V3Pt on AlN(0001); ML-r2SCAN; areal energy density of the interface 2.45 J m⁻²
palladium containing dissolved chlorine at 400 kelvin; ML-r2SCAN; Gibbs free energy of grain boundary segregation -0.91 eV
Cs3ReO5 [No. 63], substitutional Mo impurity at the Re site (Mo_Re), in the growth limit that most favours this defect; ML-r2SCAN with HSE06 band edges (remark: further charges may be stable); formation energy (EF = Eg/2) 0.36 eV
V3Sn(110) grown on Sr4P2O(001); ML-r2SCAN+rVV10 (remark: this method failed a lab check); W_sep 1.83 J m⁻²
interface between Sn3Zn and a-Al2O3; ML-r2SCAN (remark: a learned potential made the glass); work of adhesion Wad for rigid separation 0.49 J m⁻²
Ti2Os4ZnGe [No. 123], (111)-oriented surface; ML-r2SCAN; electron work function 4.39 eV
LaTa4N6 [No. 63]; ML-HSE06; predicted band gap Eg 0.00 eV
Al2B24C [No. 34]; ML-r2SCAN; formation energy -0.05 eV atom⁻¹
Ca2La4Sc2Se11 [No. 147]; ML-HSE06; predicted band gap Eg 2.20 eV
InZr on amorphous SiO2; ML-r2SCAN (remark: a learned potential made the glass; this method failed a lab check); EWF 4.04 eV
amorphous Si34N40H13C13 at 2.658 g/cm³; ML-r2SCAN (remark: a learned potential made the glass); dielectric constant κ (static) 7.8
TiN(001) on C-ended Ti3AlC(001) (antiperovskite structure); ML-r2SCAN+rVV10 (remark: this method failed a lab check); W_sep 2.18 J m⁻²
Nb6NiGe [Pm-3]; ML-r2SCAN; predicted band gap Eg 0.00 eV
a-SiTaON (26.4 at.% Si, 7.9 at.% Ta, 51.9 at.% O and 13.8 at.% N); ML-r2SCAN (remark: a learned potential made the glass); per-atom formation energy -2.44 eV atom⁻¹
NdNi2Bi2 [No. 5]; ML-r2SCAN (remark: without LO-TO splitting); highest-frequency Γ mode without LO–TO splitting 200 cm⁻¹
SrCdSiS4 [No. 82]; ML-r2SCAN+rVV10; B0 38.8 GPa
Ti3VW4C8 [No. 166], (01-15)-oriented surface; ML-r2SCAN+rVV10; electron work function 4.21 eV
a-As-S-Se (44 at.% S and 12 at.% Se, balance As); an ML model of a learned potential; mass density (ρ) 3.34 g/cc
PtAl [No. 221], (110)-oriented surface; ML-RPBE; H adsorption energy (RPBE) -0.03 eV
W5Si3(101) grown on TiO2(112) (I41/amd); ML-r2SCAN+rVV10 (remark: this method failed a lab check); W_sep 1.74 J m⁻²
BiInSe3 [No. 160], substitutional Zr impurity at the Bi site (Zr_Bi); ML-r2SCAN+rVV10 with HSE06 band edges (remark: further charges may be stable); (0/+1) donor level above the valence band 1.20 eV
amorphous Y56Si35Sr9 oxide; an ML model of a learned potential; mass density (ρ) 4.27 g/cc
Sr2CaAu4Zn3 [No. 115]; ML-r2SCAN; plasma frequency ωp 4.32 eV
interface between Ir3Sn and a-ZrO2; ML-r2SCAN (remark: a learned potential made the glass; this method failed a lab check); EWF 4.57 eV
a-Ga0.7Zn0.3O1.16N0.13/GaN interface; ML-r2SCAN with hybrid band edges (remark: a learned potential made the glass; this method failed a lab check); conduction-band edge of Ga0.7Zn0.3O1.16N0.13 above that of GaN 0.08 eV
As2S5 [Pmn21]; ML-HSE06; predicted band gap Eg 2.79 eV
ordered Mg0.25Cd0.75Te [No. 215], neutral vacancy on the Mg sublattice (V_Mg), Mg-rich limit; ML-r2SCAN; formation energy E_f 4.05 eV
K4NdDy3Te8 [R-3m], Dy and Nd on each other's sites, charge: 0; ML-r2SCAN+rVV10; formation energy of a close antisite pair -0.08 eV
a-Se-Mg-Sb (15 at.% Mg and 13 at.% Sb, balance Se); ML-r2SCAN with HSE06's shift (remark: a learned potential made the glass; this method failed a lab check); predicted Tauc optical gap 1.51 eV
Sc4Cr11S22 [No. 12]; ML-r2SCAN; predicted band gap Eg 0.00 eV
MgZn2S3 [No. 44], substitutional Se impurity at the S site (Se_S); ML-r2SCAN with HSE06 band edges (remark: further charges may be stable); (0/+1) donor level above the valence band 0.10 eV
PtTe2/1L WS2 contact; ML-r2SCAN+rVV10 with HSE06 band edges (remark: this method failed a lab check); n-type SBH 0.61 eV